According to ML-r2SCAN with HSE06 band edges, the AlGaN2(0001)–V3Pt interface (remark: this method failed a lab check) has an n-type SBH of 0.91 eV.
According to ML-r2SCAN with HSE06 band edges, the SiGe(110)–Pd5B2 interface (remark: this method failed a lab check) has an n-type SBH of 0.74 eV.
According to ML-r2SCAN with HSE06 band edges, the Si(111)–Pd5In3 interface (remark: this method failed a lab check) has an n-type SBH of 0.65 eV.
According to ML-r2SCAN with HSE06 band edges, Ba on AlN(10-10) (remark: this method failed a lab check) has an n-type SBH of 2.51 eV.